| compound | theory | remark | result |
|---|---|---|---|
| junction between In0.25Al0.75As0.4375Sb0.5625 and AlP, pseudomorphic on GaAs(001) | ML-HSE06 with spin–orbit coupling | this method failed a lab check | valence band offset ΔEv (positive if lower in AlP) 1.41 eV |
| junction between In0.125Al0.5Ga0.375P and In0.3125Al0.5Ga0.1875P, pseudomorphic on GaAs(001) | ML-HSE06 with spin–orbit coupling | this method failed a lab check | valence band offset ΔEv (positive if lower in In0.3125Al0.5Ga0.1875P) 0.08 eV |
| junction between ZnSe0.8125S0.1875 and Al0.875In0.125P, pseudomorphic on GaAs(001) | ML-HSE06 with spin–orbit coupling | this method failed a lab check | valence band offset ΔEv (positive if lower in In0.125Al0.875P) -0.18 eV |
| junction between GaSb and Hg0.3125Mg0.6875Se0.1875Te0.8125, pseudomorphic on AlSb(110) | ML-HSE06 with spin–orbit coupling | this method failed a lab check | valence band offset ΔEv (positive if lower in Hg0.3125Mg0.6875Se0.1875Te0.8125) 0.99 eV |
| In0.125Al0.0625Ga0.8125As/In0.1875Al0.8125As0.875P0.125 on GaAs(001) | ML-HSE06 with spin–orbit coupling | this method failed a lab check | valence band offset ΔEv (positive if lower in In0.1875Al0.8125As0.875P0.125) 0.47 eV |
| junction between Hg0.125Cd0.875S0.6875Se0.25Te0.0625 and GaAs, pseudomorphic on In0.625Al0.375As(001) | ML-HSE06 with spin–orbit coupling | this method failed a lab check | valence band offset ΔEv (positive if lower in GaAs) -1.02 eV |
| junction between In0.375Ga0.625As0.9375Sb0.0625 and Ga0.4375In0.5625As, pseudomorphic on In0.875Al0.125As(001) | ML-HSE06 with spin–orbit coupling | this method failed a lab check | valence band offset ΔEv (positive if lower in In0.5625Ga0.4375As) 0.12 eV |
| In0.125Al0.875As/Al0.5Ga0.5N on AlN(0001) | ML-HSE06 with spin–orbit coupling | this method failed a lab check | valence band offset ΔEv (positive if lower in Al0.5Ga0.5N) 1.13 eV |
| junction between In0.1875Al0.125Ga0.6875As0.375P0.625 and GaP0.5As0.5, pseudomorphic on GaAs(001) | ML-HSE06 with spin–orbit coupling | this method failed a lab check | valence band offset ΔEv (positive if lower in GaAs0.5P0.5) -0.16 eV |
| junction between Ga0.9375In0.0625As and MgS, pseudomorphic on AlP(110) | ML-HSE06 with spin–orbit coupling | this method failed a lab check | valence band offset ΔEv (positive if lower in MgS) 2.54 eV |
| junction between In0.625Ga0.375As0.6875P0.3125 and InSb, pseudomorphic on GaSb(001) | ML-HSE06 with spin–orbit coupling | this method failed a lab check | valence band offset ΔEv (positive if lower in InSb) -0.80 eV |
| junction between Ga0.625In0.375As and AlSb0.125As0.875, pseudomorphic on GaAs(001) | ML-HSE06 with spin–orbit coupling | this method failed a lab check | valence band offset ΔEv (positive if lower in AlAs0.875Sb0.125) 0.42 eV |